Estimated by a model fitted to DFT

1. ferroelectric orthorhombic hafnium oxide, Cd–O complex (Cd(Hf)–O(i)): ML-predicted HSE06 binding energy (Cd(Hf)[2−] + O(i)[2−] -> (Cd(Hf)-O(i))[4−], energy released on pairing) -0.16 eV
2. θ-alumina in C2/m, no. 12, In–Se complex (In(Al)–Se(O)): ML-HSE06 binding energy (Fermi level in the middle of the gap, energy released on pairing) 0.16 eV
3. α-quartz SiO2 in P3221, Al on Si's site next to interstitial Si: ML-estimated HSE06 binding energy (Fermi level at the valence band maximum, energy released on pairing) 1.86 eV
4. silicon-I, Pt–N complex (Pt(Si)–N(i)): ML-estimated HSE06 binding energy (Fermi level at the valence band maximum, energy released on pairing) 0.87 eV
5. 3C-silicon carbide, Ba–Co complex (Ba(C)–Co(Si)): ML-predicted HSE06 binding energy (Ba(C)[2+] + Co(Si)[+] -> (Ba(C)-Co(Si))[3+], energy released on pairing) 0.89 eV
6. wurtzite AlN in P63mc, Mn on Al's site next to Sn on Al's site: ML-predicted HSE06 binding energy (Fermi level at the conduction band minimum, energy released on pairing) -0.21 eV